Estimates, from a fitted model

Columns: ML-estimated enthalpy of formation [eV per atom]; ML-estimated mean atomic volume [Å³]
Ni3Au, 0.00, 12.41
CoBiTe3, -0.18, 27.5
Ba2O14Se4Ti, -1.80, 15.26
Ni5Si3, -0.49, 11.26
Ho2Se3 (C2/m), -2.09, 27.0
SbN, 0.20, 16.86
As5Cl8, -0.62, 28.3
DyCd3H9Se3O18, -1.32, 11.44